Calculated results with some random noise added

approximate r2SCAN predicts that migration of interstitial Zr in Y2O3 (space group Ia-3) (bixbyite, charge +4) (remark: r2SCAN's barrier changed by -0.51 eV from the smaller supercell to the larger, so it may not be converged in the cell's size; In r2SCAN a form with the displaced host atom further from the guest, or the host further rearranged, lies up to 0.5 eV below the lowest compact form) has a rate-limiting migration barrier (in all three dimensions) of 1.4 eV.
approximate HSE06 predicts that La on Zr's site in Hf0.5Zr0.5O2 in hafnia's polar orthorhombic form, with Hf and Zr in alternate (001) planes (remark: the host may rearrange around La_Zr(+1); the host may rearrange around La_Zr(+2)) has a E_C − ε(+2/+1) of 5.06 eV.
approximate HSE06 predicts that a complex of the Y_Ti substitutional defect and substitutional F on the O site at nearest-neighbour separation in anatase (TiO2) has a binding energy (positive if they attract) (F_O(+1) + Y_Ti(-1) → F_O–Y_Ti(0)) of 0.76 eV.
approximate HSE06 predicts that mobile interstitial N, q = +3 in SrTiO3 (tetragonal) has a migration barrier (within the (0 0 1) plane) of 0.22 eV.
approximate HSE06 gives a vacancy left by a missing Ga atom immediately neighbouring Sn occupying one In site in InGaZnO4 (space group P2/m) (an ordered alloy) (remark: the host may rearrange around Sn_In–v_Ga(+1); the host may rearrange around v_Ga(0); v_Ga can rearrange into a lower defect) an energy gain upon Sn_In(+1) + v_Ga(0) → Sn_In–v_Ga(+1) of 0.06 eV.
approximate HSE06 gives the nearest-neighbour pair of a single N atom replacing Ge and C occupying one Ge site in diamond-cubic Ge a 0/-1 thermodynamic level (from VBM) of 0.01 eV.
approximate HSE06 predicts that C on O's site next to Zr on In's site in bixbyite In2O3 has an equilibrium binding energy at the conduction band's bottom of -0.84 eV.
approximate HSE06 predicts that a complex of an In_Ga substitution and substitutional P on the N sublattice in hexagonal GaN has a stabilization energy of the pair in In_Ga(0) + P_N(+1) + h⁺ → In_Ga–P_N(+2) of 0.27 eV.
approximate HSE06 predicts that a complex of Ge at a Zr site and a vacant O site in monoclinic ZrO2 (space group P21/c) has a binding energy, neutral complex from neutral partners of 2.57 eV.
approximate HSE06 gives Sb occupying one Si site as a nearest neighbour of the Si_i defect in silicon (remark: the host may rearrange around Sb_Si–Si_i(-1)) a thermodynamic charge transition level (0/-1) from the valence band of 0.97 eV.
approximate HSE06 predicts that a complex of a La atom occupying a Hf site and a vacancy on the O site in o-HfO2 (space group Pca21) has a +2/+1 charge-state transition energy above the VBM of 0.32 eV.
approximate HSE06 predicts that a single Mg atom replacing Si directly beside Mg on the Si sublattice in α-quartz SiO2 (remark: Mg_Si–Mg_Si(-4) may not be converged; Mg_Si–Mg_Si can rearrange into a lower defect) has a binding energy of the pair in charge state -4 of -2.98 eV.
approximate HSE06 predicts that Ag on interstitial sites with charge 0 in diamond (unpaired electrons: 3) (remark: If the spin changes on the way, to 1 unpaired electrons, the barrier in r2SCAN could be as low as 4.51 eV; If the spin changes on the way, to 1 unpaired electrons, the barrier in HSE06 could be as low as 4.36 eV) has an energy barrier for diffusion (excluding formation) (in all three dimensions) of 6.67 eV.
approximate HSE06 predicts that a complex of a Sr_La substitution and an oxygen vacancy in rhombohedral LaAlO3 has a binding energy, neutral complex from neutral partners of 4.03 eV.
approximate HSE06 gives the C_S-Ta_Mo complex in bulk 2H-MoS2 an energy lowering upon pairing, C_S(-1) + Ta_Mo(-1) → C_S–Ta_Mo(-2) of -0.85 eV.
approximate r2SCAN gives palladium migration by the interstitial mechanism in Ga2O3 (space group C2/m) (β-phase, charge +2) a migration barrier (along [0 1 0]) of 1.11 eV.
approximate HSE06 gives a nearest-neighbor pair of substitutional P on the C sublattice and Ge at a Si site in 4H-SiC a complex binding energy with E_F at the valence band's top of -0.01 eV.
approximate HSE06 predicts that the first-neighbour pair formed by the O monovacancy and the Ti_Hf substitutional defect in zircon-type HfSiO4 has a ε(+2/+1) measured down from the conduction band edge of 3.87 eV.
approximate r2SCAN predicts that the Pt_W-V_W pair in W (bcc) has a migration enthalpy (in all three dimensions) of 1.94 eV.
approximate r2SCAN gives interstitial Co atoms in charge state +1 in AlAs (space group F-43m) (zinc-blende, unpaired electrons: 2) a diffusion barrier (in all three dimensions) of 1 eV.
approximate r2SCAN predicts that the interstitial Be atom, q = +2 in SiGe (ordered zinc-blende) has an activation energy for migration (in all three dimensions) of 0.47 eV.
approximate HSE06 predicts that K on Sn's site next to K on Sn's site in α-SnO (space group P4/nmm) has a neutral binding energy of 0.04 eV.
approximate HSE06 gives a single N atom replacing O with a vacancy on the Al sublattice as its nearest neighbour in θ-Al2O3 (space group C2/m) (remark: N_O–v_Al can rearrange into a lower defect) a binding energy of the pair in charge state 0 of 3.67 eV.
approximate HSE06 gives substitutional Y on the Ca site directly beside O occupying one F site in fluorite CaF2 a transition level above valence band (+1/0) of 2.79 eV.